Rough figures, taken from calculations and perturbed at random.

Note on Te replacing As at the interface between AlAs and the GaAs(001) substrate (1.56·10¹⁴ at./cm²): E_seg (relative to bulk AlAs) with approximate HSE is 0.0 eV.
Question: For an interstitial bromine impurity at the film-substrate interface of Si₀.₇₅Ge₀.₂₅ on Si(110) (1.19·10¹⁴ at./cm²) (remark: another sort of site lies lower; the alloy is an ordered stand-in), what is the solute segregation energy ΔE_seg referenced to a bulk-like site in Si in approximate HSE? Answer: about -0.05 eV.
Next is S in place of As at the interface of In0.25Ga0.75As on GaAs(001) (1.56×10¹⁴ per cm²), where approximate r²SCAN puts the E_seg (relative to bulk In₀.₂₅Ga₀.₇₅As) at 0.0 eV.
Going by approximate r²SCAN, the E_seg (relative to bulk GaAs) for F_i at the AlAs/GaAs(001) heterointerface (1.56·10¹⁴ at./cm²) should be about -0.9 eV.
The approximate r²SCAN number for the solute segregation energy ΔE_seg referenced to a bulk-like site in Si of an interstitial sodium impurity at the film-substrate interface of Si₀.₇₅Ge₀.₂₅ on Si(110) (0.6·10¹⁴ at./cm²) (remark: the alloy is an ordered stand-in) is about -0.16 eV.
Method: approximate r²SCAN; property: solute segregation energy ΔE_seg referenced to a bulk-like site in Ge; structure: Be_Ge at the GaAs/Ge(001) heterointerface (1.55·10¹⁴ at./cm²); value: about -0.55 eV.
For Li as an interstitial at the interface of Ge on Si(110) (1.59×10¹⁴ per cm²), approximate HSE gives the solute segregation energy ΔE_seg referenced to a bulk-like site in Ge as 0.10 eV.
For a substitutional Be impurity (Al or In site) at the In₀.₅Al₀.₅As/InP(001) interface (0.72·10¹⁴ at./cm²), approximate r²SCAN gives the E_seg (relative to bulk InP) as about 0.00 eV.
At the approximate r²SCAN level, the E_seg (relative to bulk Si₀.₅Ge₀.₅) for phosphorus substituted for germanium or silicon at the interface of Si₀.₅Ge₀.₅ grown on Si(001) (1.69·10¹⁴ at./cm²) (remark: the alloy is an ordered stand-in) is -0.13 eV.
With approximate HSE, the E_seg (relative to bulk Si₀.₅Ge₀.₅) for Te in place of Ge or Si at the interface of Si0.5Ge0.5 on Si(111) (1.95×10¹⁴ per cm²) (remark: the alloy is an ordered stand-in) is -0.1 eV.
This section concerns a substitutional Ge impurity (Al or Ga site) at the Al₀.₂₅Ga₀.₇₅N/GaN(0001) interface (2.85·10¹⁴ at./cm²), whose E_seg (relative to bulk GaN) in approximate HSE is about 0.0 eV.
Density functional theory with approximate r²SCAN puts the solute segregation energy ΔE_seg referenced to a bulk-like site in Ge for P in place of Ge or Si at the interface of Ge on Si(111) (1.95×10¹⁴ per cm²) at about -0.47 eV.
With the approximate r²SCAN functional, the solute segregation energy ΔE_seg referenced to a bulk-like site in Si for C substituting for Ge or Si at the Ge/Si(110) heterointerface (0.8·10¹⁴ at./cm²) works out to about 0.0 eV.
System: P substituting for Ge or Si at the Ge/Si(110) heterointerface (1.59·10¹⁴ at./cm²); functional: approximate HSE; solute segregation energy ΔE_seg referenced to a bulk-like site in Si: 0.0 eV.
The approximate r²SCAN solute segregation energy ΔE_seg referenced to a bulk-like site in Ge for Te substituting for Ge or Si at the interface between Si₀.₅Ge₀.₅ and the Ge(001) substrate (0.78·10¹⁴ at./cm²) (remark: the alloy is an ordered stand-in) is -0.10 eV.
The approximate HSE data give the solute segregation energy ΔE_seg referenced to a bulk-like site in Si for aluminum substituted for germanium or silicon at the interface of Si₀.₇₅Ge₀.₂₅ grown on Si(110) (1.19·10¹⁴ at./cm²) (remark: the alloy is an ordered stand-in) as about -0.1 eV.
With approximate r²SCAN, the solute segregation energy ΔE_seg referenced to a bulk-like site in Ge for Tl substituting for Ge or Si at the Ge/Si(111) heterointerface (1.95·10¹⁴ at./cm²) is -0.01 eV.
Checked the approximate r²SCAN E_seg (relative to bulk GaAs) for a substitutional Cd impurity (Al or Ga site) at the AlAs/GaAs(001) interface (1.56·10¹⁴ at./cm²) and got 0.0 eV.
